Properties predicted by machine learning for materials that may not exist.

## ordered Ba2.5Sr0.5TeO6 (P-1), Na-for-Sr substitution, in the growth that favours it most
ML-r2SCAN with HSE06 band edges results
remark: further charges may be stable
formation energy with Fermi level in mid gap: -0.81 eV

## Zn9Cu2Ni6Ag (P4/mmm), Zn interstitial migration, path: the easiest
ML-r2SCAN on a learned potential's paths results
migration barrier: 0.25 eV